These calculated values have been blurred a little, so none is exact

## monoclinic hafnium(IV) oxide, diffusion of hafnium-site tin via hafnium vacancies, 4- charge state
approximate r2SCAN results
Em along [0 0 1]: 2.91 eV